Calculated results with some random noise added

diamond-cubic Ge (Fd-3m), As on Ge's site next to P on Ge's site by approximate HSE06 → binding energy (positive if they attract) (Fermi level at the valence band's top) -0.76 eV
magnesium oxide (Fm$\bar{3}$m, cubic), Ge diffusing interstitially, rock-salt, doubly positive by approximate r²SCAN → migration barrier (in all three dimensions) 1.74 eV